| Crystal | Symmetry | System | Functional | Remark | Result |
|---|---|---|---|---|---|
| Ba$_{2}$Cu$_{3}$GaAl$_{4}$ | P$\bar{4}$m2, No. 115 | - | ML-r²SCAN | - | free-carrier plasma frequency 4.45 eV |
| CuAu (101) on top of LaAlO$_{3}$ (10$\bar{1}$4) | - | - | ML-r2SCAN+rVV10 | this method failed a lab check | work of separation 1.01 J/m2 |
| amorphous TiGeSb (atomic ratio Ti:Ge:Sb = 31:43:26) | - | - | ML-r2SCAN+rVV10 | a learned potential made the glass | E 73 GPa |
| Ia-3 Mg3P2(110) on R-3m Sr3V2O8(0001) | - | - | ML-r2SCAN+rVV10 | this method failed a lab check | work of separation 1.07 J/m2 |
| Y$_{x}$Bi$_{1-x}$ScO$_{3}$ (x = 0.5)–Sr$_{x}$Pb$_{1-x}$TiO$_{3}$ (x = 0.5) heterointerface on YGa$_{0.25}$Lu$_{0.75}$O$_{3}$(001) | - | - | an ML model of a dielectric-dependent hybrid + SOC | this method failed a lab check | conduction band offset ΔE$_{c}$ (positive if lower in Y$_{0.5}$Bi$_{0.5}$ScO$_{3}$) -1.50 eV |
| amorphous Si$_{17.9}$B$_{14.2}$Al$_{4.4}$O$_{63.6}$ | - | - | ML-r2SCAN+rVV10 | a learned potential made the glass | mass per unit volume 2.10 g cm⁻³ |
| amorphous Si$_{23.6}$Ba$_{19.3}$O$_{38.3}$N$_{18.8}$ | - | - | ML-r2SCAN+rVV10 | a learned potential made the glass | mass per unit volume 4.30 g cm⁻³ |
| GeSb$_{2}$O$_{7}$ | C222$_{1}$, No. 20 | neutral missing O atom (v$_{O}$), μ_O at the O-rich limit | ML-HSE | - | E$_{form}$ 2.56 eV |
| interface between Nb$_{3}$Ir and CdS (10$\bar{1}$0) | - | - | ML-r²SCAN | - | interfacial energy 0.59 J/m2 |
| Sc5N6 | P63/mcm | - | ML-r²SCAN | - | ρ(300 K) 85 μΩ cm |
| Ge$_{4}$Se$_{3}$O | Pmmm, No. 47 | missing O atom (v$_{O}$), at the allowed chemical potentials that minimize its formation energy | ML-r2SCAN+rVV10 with HSE06 band edges | further charges may be stable | ΔH$_{f}$ (E$_{F}$ = E$_{VBM}$ + E$_{g}$/2) 0.78 eV |
| Mg9As4S15 | R3m | - | ML-r2SCAN+rVV10 | - | bulk modulus K 51.9 GPa |
| Rh | - | dilute-limit W incorporation | ML-r²SCAN | - | impurity solution energy relative to its pure element -1.14 eV |
| ZrS$_{2}$ | R$\bar{3}$m, No. 166 | Nb substituting for Zr (Nb$_{Zr}$) | ML-HSE | further charges may be stable | donor level (+/0) above E$_{v}$ 1.02 eV |
| amorphous Si$_{21}$Al$_{10.5}$Sc$_{7.4}$O$_{45.9}$N$_{15.3}$ | - | - | ML-HSE | a learned potential made the glass | predicted E$_{g}$ including tail states 4.38 eV |
| CsTi3GaW4 | P-3m1 | - | ML-r2SCAN+rVV10 | - | enthalpy of formation -0.01 eV per atom |
| ZnInSe$_{2}$Cl | I$\bar{4}$, No. 82 | - | ML-HSE | - | enthalpy of formation -0.89 eV per atom |
| HfFe2 | Fd-3m | - | ML-r²SCAN | without LO-TO splitting | highest optical phonon frequency at Γ 330 cm⁻¹ |
| amorphous PTeS (atomic ratio P:Te:S = 27:59:14) | - | - | ML-r²SCAN | a learned potential made the glass | DC dielectric constant 25.9 |
| WC on BeTe(001) | - | - | ML-r2SCAN with HSE06 band edges | this method failed a lab check | n-type barrier height 1.91 eV |
| interface between V$_{2}$C and ZnO (000$\bar{1}$) | - | - | ML-r²SCAN | - | interfacial energy -1.32 J/m2 |
| GaP$_{1-x}$Sb$_{x}$ (x = 0.25)–Al$_{x}$Ga$_{1-x}$As (x = 0.625) heterointerface on Si$_{0.5}$Ge$_{0.5}$(110) | - | - | ML-HSE06 + SOC | this method failed a lab check | conduction band offset ΔE$_{c}$ (positive if lower in GaP$_{0.75}$Sb$_{0.25}$) -0.12 eV |
| ordered SrSe$_{0.8}$S$_{0.2}$ | Immm, No. 71 | S self-interstitial (S$_{i}$), at the allowed chemical potentials that minimize its formation energy | ML-r2SCAN+rVV10 with HSE06 band edges | further charges may be stable | ΔH$_{f}$ (E$_{F}$ = E$_{VBM}$ + E$_{g}$/2) 1.44 eV |
| Nb$_{2}$PdPtSe$_{6}$ | P222, No. 16 | - | ML-r2SCAN+rVV10 | - | predicted bandgap energy 0.03 eV |
| Cu$_{2}$ZnSiO$_{4}$ | Pmc2$_{1}$, No. 26 | - | ML-r²SCAN | - | enthalpy of formation -1.65 eV per atom |
| La$_{7}$Hf$_{3}$Nb$_{2}$AgO$_{22}$(201) surface | Fm$\bar{3}$, No. 202 | from the bulk band edges | ML-HSE | - | ionization potential 6.02 eV |
| amorphous Si$_{17.4}$Sc$_{10.9}$Ta$_{5.8}$O$_{65.8}$ | - | - | ML-r²SCAN | a learned potential made the glass | formation energy per atom (ΔE$_{f}$) -3.13 eV per atom |
| BiAlO$_{4}$ | I4$_{1}$md, No. 109 | O vacancy hopping, ion charge: -2, path: the easiest | ML-HSE06 on a learned potential's paths | - | activation energy for migration 1.01 eV |
| Y$_{2}$Zn$_{2}$In | Cm, No. 8 | - | ML-r²SCAN | - | free-carrier plasma frequency 3.19 eV |
| amorphous GeAsPTe (atomic ratio Ge:As:P:Te = 27:20:18:35) | - | - | ML-r²SCAN | a learned potential made the glass | DC dielectric constant 22.8 |
| Nb$_{2}$Ni$_{2}$B | R$\bar{3}$m, No. 166 | - | ML-r²SCAN | - | predicted bandgap energy 0.00 eV |
| MgGeN2 | P-4m2 | - | ML-r2SCAN+rVV10 | - | electron band mass 0.236 m_e |